Rough figures, taken from calculations and perturbed at random

- polar orthorhombic HfO2, nearest-neighbor pair of a Zr atom occupying a Hf site and Ta replacing a Hf atom: approximate HSE06 binding energy (attraction positive) for Ta_Hf(-1) + Zr_Hf(0) → Ta_Hf–Zr_Hf(-1) 0.07 eV